Learned estimates of DFT results for known or invented materials

[ML-r²SCAN+rVV10 with HSE06 band edges] Sn(101) contact to monolayer BiOBr (remark: this method failed a lab check): electron barrier = -0.35 eV
[ML-r²SCAN+rVV10 with HSE06 band edges] graphite contact to monolayer GaTe (remark: this method failed a lab check): electron barrier = 1.05 eV
[ML-r²SCAN+rVV10 with HSE06 band edges] VTe2 contact to monolayer Bi2Te3 (remark: this method failed a lab check): electron barrier = -0.18 eV
[ML-r²SCAN+rVV10 with HSE06 band edges] CoSi2(110) contact to monolayer BiOBr (remark: this method failed a lab check): electron barrier = -0.16 eV
[ML-r²SCAN+rVV10 with HSE06 band edges] monolayer BiOI on Ga(010) (remark: this method failed a lab check): electron barrier = -0.36 eV
[ML-r²SCAN+rVV10 with HSE06 band edges] Hf(0001) contact to monolayer SnSe (remark: this method failed a lab check): electron barrier = 0.86 eV
[ML-r²SCAN+rVV10 with HSE06 band edges] Os(10-10) contact to monolayer SnS2 (remark: this method failed a lab check): electron barrier = 0.84 eV
[ML-r²SCAN+rVV10 with HSE06 band edges] TaN(100) contact to monolayer PtS2 (remark: this method failed a lab check): electron barrier = 1.13 eV